Learned estimates of DFT results for possibly hypothetical materials

Within ML-r2SCAN+U shifted to the HSE06 gap, CuCoWO6 (Pc) is found to have a Δn (long-wavelength limit) of 0.17. Sr4Ca4VAs2O14 (P-1) was studied in ML-r²SCAN, where its estimated logarithmic volume derivative of the minimum direct bandgap equals -0.4 eV.